The following values are all machine-learning estimates of the named functional's results, rather than calculations or measurements. Some random noise has been added.

Property: total cluster binding energy; system: a single P2AsV defect in Ge (remark: all defects neutral); surrogate HSE06 value: 4.35 eV.
The surrogate HSE06 data give the pair binding energy (neutral charge states, negative if unbound) for Bi substituting for O as a nearest neighbour of substitutional N on the O site in Cu2O as 0.3 eV.
For interstitial Na at the interface of Si(110) with an overlayer of V3Si (remark: an idealized interface), the bulk-to-interface transfer energy (dopant energy at the best interface site minus that in the semiconductor) at the surrogate r2SCAN level of theory is -1.3 eV.
This section concerns Y2SiO5(-111) (X2 oxyorthosilicate structure) covered first with 2.6 atoms/nm² of Mn and then with Ru(0001) (remark: not checked against measurements), whose relaxed work of separation in surrogate r2SCAN is about 1.19 J/m².
We report the surrogate r2SCAN relaxed interfacial work of separation for Rh(111) on Hf-ended SrHfO3(101) (orthorhombic perovskite structure) with S impurities at 9.0e14 cm⁻² trapped beneath the film (remark: not checked against measurements) as about 0.4 J/m².
